Predictions of a model fitted to DFT for possibly hypothetical materials (not simulated directly):

Ba2YAlSiO7 (P21/c), interstitial O
functional: ML-r2SCAN with HSE06 band edges
remark: further charges may be stable
(+/0) donor level above the valence band: 0.90 eV

Al2Zr2C3 (C2/c), (201) surface
functional: ML-DFT-r2SCAN
surface formation energy: 1.89 J m⁻²

orthorhombic aluminium molybdate, interstitial H (H_i)
functional: ML-r2SCAN with HSE06 band edges
remark: further charges may be stable
(+/0) donor level above the valence band: 3.77 eV

cubic TaC (100)/orthorhombic Bi2SiO5 (110) contact
functional: ML-r2SCAN+rVV10 with HSE06 band edges
remark: this method failed a lab check
n-type barrier height: 0.71 eV

La2Ti4ZnGe3O18 (P-1)
functional: ML-r2SCAN+rVV10
formation energy from the elements: -2.88 eV/atom

Y3Si5 on 6H-SiC(0001)
functional: ML-DFT-r2SCAN
interface energy E_int: 1.66 J m⁻²

NbS2/single-layer GaSe junction
functional: ML-r2SCAN+rVV10
unrelaxed work of separation W_sep: 0.27 J m⁻²

Ta2NiGe (P-1), Ni vacancy (V_Ni) diffusion, path: the easiest
functional: ML-r2SCAN+rVV10 on a learned potential's paths
diffusion energy barrier: 1.66 eV

Gd6Sc4CO3 (C2/c)
functional: ML-DFT-HSE06
estimated electronic band gap: 0.00 eV

hexagonal WC (10-10) on hexagonal SrPd5 (0001)
functional: ML-r2SCAN+rVV10
remark: this method failed a lab check
work of separation: 3.99 J m⁻²

a-Ni59Al25B16 (at.%)
functional: ML-DFT-r2SCAN
remark: a learned potential made the glass
density ρ: 6.81 g/cc

GeHSe3 (P21)
functional: ML-r2SCAN+rVV10
formation energy from the elements: -0.17 eV/atom

MoAs5Pt2 (R-3m)
functional: ML-DFT-r2SCAN
bulk modulus: 132 GPa

crystalline WCu/Al2O3 interface
functional: ML-DFT-r2SCAN
remark: a learned potential made the glass; this method failed a lab check
effective gate work function φm,eff: 4.25 eV

Zn2SnSiN4 (Pmn2_1)
functional: ML-DFT-r2SCAN
directionally averaged lattice thermal conductivity κl at room temperature for a monoisotopic composition (Peierls–Boltzmann equation, r2SCAN): 42 W/(m·K)

amorphous As8Se58Te34
functional: ML-r2SCAN+rVV10
remark: a learned potential made the glass
elastic modulus (E): 15.6 GPa

Ca3ZnO4 (P3_121)
functional: ML-DFT-r2SCAN
electron band mass: 0.46 m0

Sn-terminated 211 MAX-structured Ti2SnC (0001) with a Ce (001) overlayer
functional: ML-r2SCAN+rVV10
remark: this method failed a lab check
work of separation: 2.69 J m⁻²

largely disordered LaAl on amorphous HfO2
functional: ML-DFT-r2SCAN
remark: a learned potential made the glass
unrelaxed work of separation: 3.05 J m⁻²

ScAl2N3 (I4cm)
functional: ML-DFT-r2SCAN
bulk modulus: 182 GPa

Ca2LaYGe3Pd2 (P-4m2)
functional: ML-DFT-r2SCAN
formation energy from the elements: -0.89 eV/atom

melt-quenched amorphous HfO2–SiO2–Sc2O3 (82.5 mol% HfO2, 14.4 mol% SiO2, 3.1 mol% Sc2O3)
functional: ML-DFT-r2SCAN
remark: a learned potential made the glass
static dielectric constant ε0: 16.4

CuZn(110) on B-ended VB2(0001) (aluminium diboride structure)
functional: ML-r2SCAN+rVV10
remark: this method failed a lab check
work of separation: 3.12 J m⁻²

melt-quenched amorphous P2O5–Al2O3–Y2O3 (67 mol% P2O5, 18 mol% Al2O3, 15 mol% Y2O3)
functional: ML-r2SCAN+rVV10
remark: a learned potential made the glass
elastic modulus (E): 61 GPa

orthorhombic ZnGeN2 (010) covered by orthorhombic SrCaGe (001)
functional: ML-r2SCAN+rVV10 with HSE06 band edges
ΔEv (SrCaGe relative to ZnGeN2): 2.00 eV

RaWO3F2 (Pmn21)
functional: ML-DFT-HSE06
εs: 14.3

melt-quenched amorphous ZrO2–La2O3–Ta2O5 (75 mol% ZrO2, 21.9 mol% La2O3, 3.1 mol% Ta2O5)
functional: ML-r2SCAN+rVV10
remark: a learned potential made the glass
elastic modulus (E): 111 GPa

K2W2O7 (dipotassium ditungstate) (P2_1/c)
functional: ML-DFT-HSE06
high-frequency relative permittivity: 3.64

TiNiPt6(211) (P4/mmm)
functional: ML-DFT-r2SCAN
electron work function: 5.00 eV

ordered Ba0.4Sr0.6O (C2/m), interstitial O (O_i), optimal growth conditions for forming the defect
functional: ML-r2SCAN with HSE06 band edges
remark: further charges may be stable
defect formation energy with EF halfway between the VBM and CBM: 1.00 eV

CsCl-type YbPd (111) on orthorhombic BaCO3 (100)
functional: ML-r2SCAN+rVV10
remark: this method failed a lab check
work of separation: 1.02 J m⁻²

P63/mmc Mg(10-10) on Pm-3m SmRh(111)
functional: ML-r2SCAN+rVV10
remark: this method failed a lab check
work of separation: 2.64 J m⁻²